Estimates from a network trained on simulations for materials that may not exist:

Formula, Method, Remark, Work of separation [J/m²]
Li(110) on Ta-ended TaN(10−11) (tungsten carbide structure), ML-r2SCAN+rVV10, this method failed a lab check, 2.24
Ag(111) on Pt2Si(112) (ThH2 structure), ML-r2SCAN+rVV10, this method failed a lab check, 2.43
CuZn(110)/titanium dioxide (001) (anatase type), ML-r2SCAN+rVV10, this method failed a lab check, 0.90
tin(100)/germanium dioxide (101) (rutile type), ML-r2SCAN+rVV10, this method failed a lab check, 0.96
palladium(001)/ruthenium diboride-type ruthenium diboride (110), ML-r2SCAN+rVV10, this method failed a lab check, 4.21
titanium(0001)/orthorhombic perovskite-type calcium stannate (001), ML-r2SCAN+rVV10, this method failed a lab check, 4.67
iron(110)/aluminium diboride-type magnesium diboride (101̄1), ML-r2SCAN+rVV10, this method failed a lab check, 3.50
silver(111)/Ti-terminated aluminium diboride-type titanium diboride (0001), ML-r2SCAN+rVV10, this method failed a lab check, 3.38
indium(101)/BaO-terminated cubic perovskite-type barium titanate (001), ML-r2SCAN+rVV10, this method failed a lab check, 0.57
Cu3Au(111) on TiSi2(111) (C49 structure), ML-r2SCAN+rVV10, this method failed a lab check, 2.50
titanium(0001)/lithiophosphate-type lithium phosphate (010), ML-r2SCAN+rVV10, this method failed a lab check, 1.10
hafnium(0001)/olivine-type beryllium aluminate (101), ML-r2SCAN+rVV10, this method failed a lab check, 2.20